Machine-learning estimates, not calculations

| Compound | Functional | Remark | Result |
|---|---|---|---|
| Ta(110) on MoN(10−11) (δ-MoN structure) | ML-r²SCAN+rVV10 | this method has passed no lab check, and failed one on pairs that react | work of separation (WoS) 4.6 J m-2 |
| MgF<sub>2</sub> (100) (rutile type)/Mo (110) interface | ML-r²SCAN+rVV10 | this method failed a lab check: a work of adhesion's change between two substrates | work of separation (WoS) 0.6 J m-2 |
| P42/mnm TiO2(100) on I4/mcm CsN3(112) | ML-r²SCAN+rVV10 | - | work of interfacial separation 0.6 J m-2 |
| Ga<sub>2</sub>O<sub>3</sub> (0001) (corundum structure)/Pt (111) interface | ML-r²SCAN+rVV10 | this method failed a lab check: a work of adhesion's change between two substrates | work of separation (WoS) 1.2 J m-2 |
| R-3m PdCoO2(01-12) on R-3 ScCl3(0001) | ML-r²SCAN+rVV10 | this method failed a lab check: work of separation | work of interfacial separation 0.4 J m-2 |
| cubic NdSe (100) on top of tetragonal Mo<sub>2</sub>N (001) | ML-r²SCAN+rVV10 | - | work of interfacial separation 2.2 J m-2 |
| Pnma Ni2Si(100) on Fd-3m YPt2(110) | ML-r²SCAN+rVV10 | - | work of interfacial separation 3.4 J m-2 |
| ZrO<sub>2</sub> (001) (baddeleyite structure)/Cd (0001) interface | ML-r²SCAN+rVV10 | this method failed a lab check: a work of adhesion's change between two substrates | work of separation (WoS) 0.5 J m-2 |
| monoclinic Sr<sub>2</sub>Ru<sub>3</sub>O<sub>10</sub> (10-1) on top of cubic Ba<sub>2</sub>MgWO<sub>6</sub> (100) | ML-r²SCAN+rVV10 | this method failed a lab check: work of separation | work of interfacial separation 1.5 J m-2 |
| TiO<sub>2</sub> (001) (brookite structure)/Cr (110) interface | ML-r²SCAN+rVV10 | this method failed a lab check: a work of adhesion's change between two substrates | work of separation (WoS) 2.2 J m-2 |
| cubic MgAu (111) on top of B2 PrHg (100) | ML-r²SCAN+rVV10 | - | work of interfacial separation 2.4 J m-2 |
| tetragonal Sn (100) on top of cubic CeO<sub>2</sub> (111) | ML-r²SCAN+rVV10 | this method failed a lab check: work of separation | work of interfacial separation 1 J m-2 |
| cubic Mo<sub>3</sub>Ga (111) on top of cubic LaNi<sub>2</sub> (100) | ML-r²SCAN+rVV10 | - | work of interfacial separation 3.6 J m-2 |
| orthorhombic YF<sub>3</sub> (101) on top of tetragonal PbTiO<sub>3</sub> (100) | ML-r²SCAN+rVV10 | - | work of interfacial separation 0.8 J m-2 |
| face-centered cubic Pt (110) on top of C15 PrPt<sub>2</sub> (110) | ML-r²SCAN+rVV10 | - | work of interfacial separation 4.3 J m-2 |
| Ni(001) on CaSnO3(001) (orthorhombic perovskite structure) | ML-r²SCAN+rVV10 | this method failed a lab check: a work of adhesion's change between two substrates | work of separation (WoS) 2.2 J m-2 |
| hexagonal Zr<sub>5</sub>Ge<sub>3</sub> (10-10) on top of rhombohedral RbHoO<sub>2</sub> (10-11) | ML-r²SCAN+rVV10 | this method failed a lab check: work of separation | work of interfacial separation 1.4 J m-2 |
| cubic SrZrO<sub>3</sub> (100) on top of orthorhombic SiSe<sub>2</sub> (110) | ML-r²SCAN+rVV10 | - | work of interfacial separation 0.4 J m-2 |
| tetragonal Mo<sub>2</sub>B (001) on top of hexagonal Ru (0001) | ML-r²SCAN+rVV10 | - | work of interfacial separation 5.6 J m-2 |
| P63/mmc RhTe(10-10) on P63/mmc TiSe(10-10) | ML-r²SCAN+rVV10 | - | work of interfacial separation 0.5 J m-2 |
| cubic ZnTe (110) on top of cubic CeO<sub>2</sub> (110) | ML-r²SCAN+rVV10 | - | work of interfacial separation 0.4 J m-2 |
| Pm-3m TbZn(100) on Fm-3m NaCl(100) | ML-r²SCAN+rVV10 | this method failed a lab check: work of separation | work of interfacial separation 0.5 J m-2 |
| tetragonal CdSiAs<sub>2</sub> (101) on top of orthorhombic Zn<sub>2</sub>SnO<sub>4</sub> (001) [spinel (100)] | ML-r²SCAN+rVV10 | - | work of interfacial separation 0.9 J m-2 |
| Fm-3m ThSe(100) on Fm-3m PbSe(110) | ML-r²SCAN+rVV10 | this method failed a lab check: work of separation | work of interfacial separation 1 J m-2 |